## KNO3(11-20)/Cs2O(0001)
ML-r2SCAN+rVV10 results
remark: this method failed a lab check
work of interfacial separation: 0.2 J/m^2

## Ia-3 Lu2O3(110) on F-43m BAs(110)
ML-r2SCAN+rVV10 results
remark: this method failed a lab check
work of interfacial separation: 1.2 J/m^2

## YIr2(110)/Si3Ge(210) [diamond structure (310)]
ML-r2SCAN+rVV10 results
remark: this method failed a lab check
work of interfacial separation: 3.9 J/m^2

## Pnma PbBi2S4(100) on P-3m1 Li2CeP2(0001)
ML-r2SCAN+rVV10 results
remark: this method failed a lab check
work of interfacial separation: 0.7 J/m^2

## Au(111)/GeS(001), fit 4
ML-r2SCAN+rVV10 results
remark: this method failed a lab check
work of interfacial separation: 0.8 J/m^2

## Pt(111)/CaF2(110)
ML-r2SCAN+rVV10 results
remark: this method failed a lab check
work of interfacial separation: 0.6 J/m^2

## Ti5Te4(110)/Ti(10-11)
ML-r2SCAN+rVV10 results
remark: this method failed a lab check
work of interfacial separation: 2.2 J/m^2

## CaSb2O6(10-12)/AlGaAs2(100) [zincblende (110)]
ML-r2SCAN+rVV10 results
remark: this method failed a lab check
work of interfacial separation: 1.5 J/m^2